Q: What does ML-r2SCAN+rVV10 give for Al2TeSCl2 (Cm)?
A: The hole density-of-states effective mass is 2.6 m0.